BeCdSi2P4 (I-4) | ML-DFT (r2SCAN) | highest phonon frequency: 562 cm-1
Fe3TlYSrO9 (Pmn2_1) | ML-r²SCAN+U and HSE06 | highest polar longitudinal frequency: 646 cm-1
Ca0.77Fe0.15Ti0.08 glass | ML-DFT (r2SCAN) (remark: a learned potential made the glass) | mean coordination: 12.1
Sn2SrO8 (C2/m) | ML-hybrid DFT (HSE06) | refractive index: 1.73
Mn3O10Se3 (C2/m) | ML-DFT (r2SCAN) | magnon bandwidth: 36 meV
Zn3Mg2Li4H14 (P2_1/c) | ML-r²SCAN shifted to the HSE06 gap | efficiency of an ideal solar cell 0.5 μm thick by direct absorption: 0.1 %
Au11PdMg2Pm2 (C2/m) | ML-DFT (r2SCAN) | interband ε2 (1 eV): 41.3
NiMg2TeO6 (I4/m) | ML-r²SCAN+U | electron mass (along c): 0.40 m_e
C10H12Cl2S4 (P2_1/c) | ML-hybrid DFT (HSE06) | estimated band gap with spin-orbit coupling: 3.33 eV
BiLi5Ba2S6 (C2/m) | ML-r²SCAN with spin–orbit coupling | valence spin splitting: 0.00 meV
Zn4NiZr (Pmma) | ML-DFT (r2SCAN) | interband ε2 (1.25 eV): 27.9
La6Ce3Zr3B4Rh8 (C2/c) | ML-DFT (r2SCAN) | largest atomic moment: 0.75 μB